Output of a DFT surrogate for known or invented materials (not calculations)

With ML-r²SCAN+rVV10, we obtain for P63/mmc Na3P(0001) on P63/mmc WSe2(0001) a shortest distance across of 2.98 Å. Calculations on orthorhombic BaCO<sub>3</sub>(101) on monoclinic HfSe<sub>3</sub>(10-1) with ML-r²SCAN+rVV10 yield a shortest distance across of 2.22 Å. With ML-r²SCAN+rVV10, we obtain for cubic BaSnO<sub>3</sub>(100) on tetragonal Hf<sub>2</sub>Si(001), coincidence cell 2 a shortest distance across of 2.11 Å. With ML-r²SCAN+rVV10, we obtain for B2 TlCl(100) on rutile-type RuO<sub>2</sub>(100) a shortest distance across of 2.58 Å. Calculations on cubic Laves phase ScNi<sub>2</sub>(111) on cubic CoSi<sub>2</sub>(111) with ML-r²SCAN+rVV10 yield a shortest distance across of 2.23 Å. Calculations on orthorhombic Ba<sub>2</sub>ZnSb<sub>2</sub>(110) on cubic ZrRh<sub>3</sub>(111) with ML-r²SCAN+rVV10 yield a shortest distance across of 2.64 Å. With ML-r²SCAN+rVV10, we obtain for orthorhombic NbB(111) on tetragonal CuAlSe<sub>2</sub>(101) a shortest distance across of 2.02 Å. With ML-r²SCAN+rVV10, we obtain for hexagonal TaS<sub>2</sub>(0001) on hexagonal TiSe(10-10) a shortest distance across of 2.74 Å. With ML-r²SCAN+rVV10, we obtain for cubic Ir(100) on zircon-type ThSiO<sub>4</sub>(110) a shortest distance across of 2.07 Å. Calculations on C49 HfGe<sub>2</sub>(010) on cubic CaF<sub>2</sub>(111) with ML-r²SCAN+rVV10 yield a shortest distance across of 2.17 Å. Calculations on tetragonal YPO<sub>4</sub>(100) on orthorhombic Ba<sub>2</sub>PdF<sub>6</sub>(100) with ML-r²SCAN+rVV10 yield a shortest distance across of 2.19 Å. Calculations on rhombohedral IrF<sub>3</sub>(10-11) on cubic TaC(100) with ML-r²SCAN+rVV10 yield a shortest distance across of 1.96 Å. Calculations on Fm-3m Mg2Si(110) on P21/c Ba3As14(010) with ML-r²SCAN+rVV10 yield a shortest distance across of 2.48 Å. Calculations on hexagonal BeO(11-20) on orthorhombic Si<sub>2</sub>CN<sub>4</sub>(100), coincidence cell 2 with ML-r²SCAN+rVV10 yield a shortest distance across of 1.62 Å. With ML-r²SCAN+rVV10, we obtain for NaCl-type HoAs(100) on cubic BeS(100), coincidence cell 2 a shortest distance across of 2.22 Å. Calculations on Im-3m Nb(100) on P6/mmm MgB2(10-10), fit 3 with ML-r²SCAN+rVV10 yield a shortest distance across of 2.19 Å. With ML-r²SCAN+rVV10, we obtain for P63/mmc Mg(0001) on I4/mcm Cr5B3(101) a shortest distance across of 2.31 Å. With ML-r²SCAN+rVV10, we obtain for tetragonal PdSe(001) on tetragonal Sr<sub>2</sub>TiO<sub>4</sub>(001) a shortest distance across of 2.04 Å. With ML-r²SCAN+rVV10, we obtain for Fm-3m Na2S(111) on R-3m Sr3V2O8(0001) a shortest distance across of 2.29 Å. With ML-r²SCAN+rVV10, we obtain for cubic TiN(100) on rutile-type RuO<sub>2</sub>(110), coincidence cell 2 a shortest distance across of 1.84 Å. With ML-r²SCAN+rVV10, we obtain for tetragonal Pb<sub>2</sub>ZrTiO<sub>6</sub>(100) [perovskite (110)] on cubic GeTe(100) a shortest distance across of 1.86 Å. Calculations on face-centered cubic Rh(100) on rhombohedral InF<sub>3</sub>(01-12), coincidence cell 2 with ML-r²SCAN+rVV10 yield a shortest distance across of 2.10 Å. Calculations on trigonal ZrSe<sub>2</sub>(0001) on cubic CoSi<sub>2</sub>(111) with ML-r²SCAN+rVV10 yield a shortest distance across of 2.46 Å. Calculations on F-43m ZnSe(100) on I4/mmm Nd2O2Te(101) with ML-r²SCAN+rVV10 yield a shortest distance across of 1.95 Å.